Approximate values from a learned model for possibly hypothetical materials (not calculations).

| crystal | symmetry | theory | remark | result |
|---|---|---|---|---|
| CeAlSi | No. 63 | ML-r²SCAN | - | absorption of a small sphere in water (700 to 1350 nm) 4.84 μm²/μm³ |
| SrRh₂Ga₅ | No. 71 | ML-r²SCAN | - | sunlight absorbed by an opaque piece 36.5 % |
| Mn₈Co₂C | No. 47 | ML-r²SCAN | - | magnetic moment 0.118 μB per atom |
| Hf₂Ti₂GaGeC₂ | No. 121 | ML-r²SCAN | - | highest plasma frequency 3.83 eV |
| Dy₄Tl₄O₁₁F₂ | No. 82 | ML-r²SCAN | - | elastic constant (C33) 210 GPa |
| CaAg₂SnP | No. 156 | ML-r2SCAN+rVV10 | - | elastic constant (C12) 59 GPa |
| amorphous Mo56Mg25Ca14B5 oxide | - | ML-r2SCAN+rVV10 | a learned potential made the glass | mean bond length 2.002 Å |
| La₂ScRh₃Ge₄ | No. 115 | ML-r²SCAN | - | mean interband ε2 from 800 to 2500 nm 31.6 |
| ZnAlCrO₄ | No. 74 | ML-r2SCAN+U | - | elastic constant (C66) 70.1 GPa |
| SrCuAu4Si2 | R-3m | ML-r²SCAN | - | least unscreened plasma energy over polarisations 2.14 eV |
| K₆TaP₂H₃O₁₂ | No. 2 | ML-r2SCAN shifted to the HSE06 gap | - | efficiency of an ideal solar cell 0.5 μm thick by direct absorption 0.0 % |
| FrAg₂LiSe₂ | No. 12 | ML-r2SCAN+rVV10 | - | hole density of states mass 1.23 m_e |